Task: estimate the ML-r2SCAN result for Ca3Mg2ScPb3 (P-3m1).
Answer: shear modulus 29.9 GPa

Task: estimate the ML-r2SCAN result for Ba2Fe21P6 (Fm-3m).
Answer: shear modulus 51 GPa

Task: estimate the ML-r2SCAN result for Ba6Na3Pa3Cu3P11 (R-3m).
Answer: shear modulus 31.9 GPa

Q: What does ML-r2SCAN give for Ba3CaGe2 (P21/m)?
A: The shear modulus is 14.2 GPa.

Task: estimate the ML-r2SCAN result for Cu3ZnV4O14 (P1).
Answer: shear modulus 29.5 GPa

Task: estimate the ML-r2SCAN result for HgCd2Se3 (Imm2).
Answer: shear modulus 14.7 GPa

Q: What does ML-r2SCAN give for MgRh3Zn4 (P4/mmm)?
A: The shear modulus is 67 GPa.

Q: What does ML-r2SCAN give for IrPdCuGa (F-43m)?
A: The shear modulus is 69 GPa.

Task: estimate the ML-r2SCAN result for Sc2PtCo (P4/mmm).
Answer: shear modulus 63 GPa

Q: What does ML-r2SCAN give for In2CuSbS4 (I-42m)?
A: The shear modulus is 14.5 GPa.

Task: estimate the ML-r2SCAN result for Ca2In7Ge (P-4m2).
Answer: shear modulus 9.6 GPa

Task: estimate the ML-r²SCAN+rVV10 result for DyMg2Ge6PtAu2 (Amm2).
Answer: shear modulus 33.3 GPa

Task: estimate the ML-r2SCAN result for AuRhSeO6 (P-31c).
Answer: shear modulus 46.8 GPa

Q: What does ML-r2SCAN give for Np2Ga9N7O4 (P4/m)?
A: The shear modulus is 75 GPa.

Q: What does ML-r²SCAN+D4 give for Y4Co6Si7C3 (I4)?
A: The shear modulus is 96 GPa.

Q: What does ML-r2SCAN give for Sc2GeO5 (Pnnm)?
A: The shear modulus is 64 GPa.

Q: What does ML-r²SCAN+rVV10 give for GaMoTe2 (P1)?
A: The shear modulus is 20.5 GPa.

Task: estimate the ML-r²SCAN+rVV10 result for SrAu2ScTe4 (P2/m).
Answer: shear modulus 15.1 GPa

Q: What does ML-r2SCAN give for Ca2Pd3HfGa4 (P-4m2)?
A: The shear modulus is 22.3 GPa.

Task: estimate the ML-r²SCAN+rVV10 result for N23H27BrO4 (P1).
Answer: shear modulus 7.0 GPa

Task: estimate the ML-r²SCAN+rVV10 result for CuC4N10H10Br2 (P-1).
Answer: shear modulus 8.4 GPa

Q: What does ML-LDA give for RbBaHfNbO6 (F-43m)?
A: The shear modulus is 117 GPa.

Task: estimate the ML-r²SCAN+U result for Lu2WO6 (C2/c).
Answer: shear modulus 66 GPa

Q: What does ML-r²SCAN+U give for Bi2MnCdO6 (C2/c)?
A: The shear modulus is 45.7 GPa.